Estimates for ideal, clean interfaces

orthorhombic SrGa2Te4(010) deposited on GaSe(0001) [P-6m2]
functional: ML-r2SCAN+rVV10
work of separation: 0.29 J/m²

cubic ZrN(100) deposited on tetragonal AgGaS2(110)
functional: ML-r2SCAN+rVV10
remark: this method failed a lab check: work of separation
work of separation: 1.42 J/m²

rhombohedral InSe(0001) deposited on tetragonal ZrO2(001)
functional: ML-r2SCAN+rVV10
work of separation: 0.33 J/m²

P43212 ZnP2(001) on Pca21 ZrO2(110)
functional: ML-r2SCAN+rVV10
work of separation: 1.2 J/m²

hexagonal LaCu2(0001) deposited on hexagonal Nb4AlC3(0001)
functional: ML-r2SCAN+rVV10
work of separation: 3.58 J/m²

cubic ZrOS(110) deposited on cubic Ag2O(110)
functional: ML-r2SCAN+rVV10
work of separation: 1.34 J/m²

Pnma SrHfO3(010) on Pm-3m CsPbCl3(100)
functional: ML-r2SCAN+rVV10
work of separation: 1.14 J/m²

cubic TiW(110) [bcc (110)] deposited on cubic SrMnO3(110)
functional: ML-r2SCAN+rVV10
remark: this method failed a lab check: work of separation
work of separation: 3.81 J/m²

cubic VH2(110) deposited on W(100) [Pm-3n]
functional: ML-r2SCAN+rVV10
work of separation: 4.32 J/m²

cubic PrB6(111) deposited on monoclinic ZrTe3(001)
functional: ML-r2SCAN+rVV10
work of separation: 0.54 J/m²

cubic SrTl(111) deposited on trigonal BaMg2As2(0001)
functional: ML-r2SCAN+rVV10
remark: this method failed a lab check: work of separation
work of separation: 0.96 J/m²

Ag(001) deposited on scheelite-structured CaWO4(112)
functional: ML-r2SCAN+rVV10
remark: this method failed a lab check: a work of adhesion's change between two substrates
work of separation: 0.62 J/m²

orthorhombic Cs2S(100) deposited on rhombohedral RbSmO2(10-14)
functional: ML-r2SCAN+rVV10
work of separation: 0.24 J/m²

tetragonal In(101) deposited on cubic LiGa(110)
functional: ML-r2SCAN+rVV10
work of separation: 1.07 J/m²

F-43m TiPtSn(110) on Pnma SnS(100)
functional: ML-r2SCAN+rVV10
work of separation: 1.37 J/m²

cubic Au(100) deposited on rhombohedral LiCoO2(0001)
functional: ML-r2SCAN+rVV10
remark: this method failed a lab check: work of separation
work of separation: 0.97 J/m²

hexagonal Re(10-11) deposited on tetragonal Hf2Ge(101)
functional: ML-r2SCAN+rVV10
work of separation: 4.99 J/m²

cubic Cu(100) deposited on orthorhombic BaNb2O6(021)
functional: ML-r2SCAN+rVV10
remark: this method failed a lab check: work of separation
work of separation: 0.69 J/m²

cubic LiTl(100) deposited on cubic Pt(100)
functional: ML-r2SCAN+rVV10
work of separation: 3.54 J/m²

Ti(0001) on YVO4(110) (zircon structure)
functional: ML-r2SCAN+rVV10
remark: this method failed a lab check: a work of adhesion's change between two substrates
work of separation: 2.44 J/m²

Pnma Ir2Si(010) on Pm-3m SrMnO3(110)
functional: ML-r2SCAN+rVV10
remark: this method failed a lab check: work of separation
work of separation: 2.21 J/m²

orthorhombic FeP2(101) deposited on tetragonal BaSrTi2O6(110) [perovskite (100)]
functional: ML-r2SCAN+rVV10
work of separation: 1.84 J/m²

orthorhombic PtSi(100) deposited on cubic Fe(100)
functional: ML-r2SCAN+rVV10
work of separation: 3.96 J/m²

cubic RhSi(100) deposited on hexagonal MoSe2(0001)
functional: ML-r2SCAN+rVV10
remark: this method failed a lab check: work of separation
work of separation: 0.61 J/m²

tetragonal NbP(101) deposited on rhombohedral NaRhO2(10-14)
functional: ML-r2SCAN+rVV10
remark: this method failed a lab check: work of separation
work of separation: 2.04 J/m²

tetragonal BaNb4O6(100) deposited on tetragonal NbP(001)
functional: ML-r2SCAN+rVV10
work of separation: 3.44 J/m²

tetragonal Ba2CaWO6(101) deposited on trigonal Pr2O3(0001)
functional: ML-r2SCAN+rVV10
work of separation: 1.02 J/m²

tetragonal TaNi2(001) deposited on cubic HoMg(100)
functional: ML-r2SCAN+rVV10
work of separation: 3.62 J/m²

rhombohedral MoB2(10-14) deposited on cubic Na2Te(111)
functional: ML-r2SCAN+rVV10
remark: this method failed a lab check: work of separation
work of separation: 0.73 J/m²

Zr(0001) on VB(111) (CrB structure)
functional: ML-r2SCAN+rVV10
remark: this method has passed no lab check, and failed one on pairs that react
work of separation: 4.49 J/m²

hexagonal Pt2B(0001) deposited on orthorhombic Li2PdO2(001)
functional: ML-r2SCAN+rVV10
remark: this method failed a lab check: work of separation
work of separation: 0.97 J/m²

tetragonal GeO2(110) deposited on cubic HfO2(110)
functional: ML-r2SCAN+rVV10
work of separation: 1.7 J/m²